Approximate values: calculated results with some random noise added.

The predicted lowest calculated energy vs. the NN pair (charge -1, separation 3.23 Å) for a silver-for-zinc substitution adjacent to a sulfur-for-oxygen substitution (Ag_Zn–S_O) in ZnO, using approximate r2SCAN, is about 0.2 eV.
The short answer is that the approximate r2SCAN lowest calculated energy vs. the NN pair (charge 0, separation 4.34 Å) for N on O's site next to Si on Al's site in rhombohedral LaAlO3 (R-3c) is about 0.02 eV.
Result for a phosphorus-for-sulfur substitution adjacent to a selenium-for-sulfur substitution (P_S–Se_S) in 2H-MoS2 (P6_3/mmc, No. 194) (remark: P_S–Se_S(-1) has its parts in two layers), approximate r2SCAN level, lowest calculated energy vs. the NN pair (charge -1, separation 4.44 Å): 0.2 eV.
In approximate r2SCAN, the lowest calculated energy vs. the NN pair (charge -2, separation 4.54 Å) associated with a carbon-for-nitrogen substitution adjacent to a zinc-for-gallium substitution (C_N–Zn_Ga) in GaN is -0.4 eV.
This section concerns a beryllium-for-aluminum substitution adjacent to a carbon-for-nitrogen substitution (Be_Al–C_N) in AlN, whose lowest calculated energy vs. the NN pair (charge -2, separation 4.37 Å) in approximate r2SCAN is about -0.3 eV.
Q: What is the approximate r2SCAN lowest calculated energy vs. the NN pair (charge +2, separation 3.92 Å) for a fluorine-for-oxygen substitution adjacent to a niobium-for-hafnium substitution (F_O–Nb_Hf) in monoclinic HfO2? A: -0.06 eV.
In this work, the lowest calculated energy vs. the NN pair (charge -1, separation 4.5 Å) for a boron-for-gallium substitution adjacent to a magnesium-for-gallium substitution (B_Ga–Mg_Ga) in GaN at the approximate r2SCAN level is 0.00 eV.
In the case of C on O's site next to Ta on Zr's site in monoclinic ZrO2 (P21/c), the lowest calculated energy vs. the NN pair (charge -1, separation 4.47 Å) from approximate r2SCAN is about 0.49 eV.
